formula; space group; theory; rigidity modulus [GPa]
Ba₂BiCoO₅; #146; ML-r2SCAN+U; 27.3
Ti₂GeIr₄Pd₁₀W₅; #123; ML-r2SCAN meta-GGA; 122
Zr5AgIn2; P42/mcm; ML-DFT (PBEsol); 41.4
SrLa₆Mn₅InP₅; #123; ML-r2SCAN meta-GGA; 37.2